Estimated by a model fitted to DFT

When Na incorporated on the Hf sublattice neighboring a F interstitial defect in monoclinic HfO2 in No. 14 is calculated with surrogate HSE06 (remark: shallow levels aren't counted), the (−/2−) thermodynamic transition level above the valence band edge is 1.26 eV.
When P incorporated on the N sublattice neighboring a Cr interstitial defect in GaN is calculated with ML-HSE06 (remark: shallow levels aren't counted), the (+/0) thermodynamic transition level above the valence band edge is 2.74 eV.
When F on O's site next to interstitial Cr in alpha-Al2O3 in R-3c is calculated with ML-HSE06 (remark: shallow levels aren't counted), the (−/2−) thermodynamic transition level above the valence band edge is 7.77 eV.
When Ni incorporated on the Hf sublattice neighboring a vacant O site in tetragonal HfSiO4 in No. 141 is calculated with ML-estimated HSE06 (remark: shallow levels aren't counted), the (2+/+) thermodynamic transition level above the valence band edge is 0.85 eV.
When Al on Zr's site next to Lu on Zr's site in monoclinic ZrO2 in P21/c is calculated with ML-HSE06 (remark: shallow levels aren't counted), the (0/2−) thermodynamic transition level above the valence band edge is 1.42 eV.
When P incorporated on the Si sublattice neighboring a vanadium interstitial defect in alpha-quartz SiO2 is calculated with ML-HSE06 (remark: shallow levels aren't counted), the (+/0) thermodynamic transition level above the valence band edge is 5.13 eV.